the W(110)/B-terminated HfB<sub>2</sub>(0001) (aluminium diboride type) interface was studied in ML-r2SCAN+rVV10 (remark: this method failed a lab check), where its work of separation equals 6.2 J m⁻².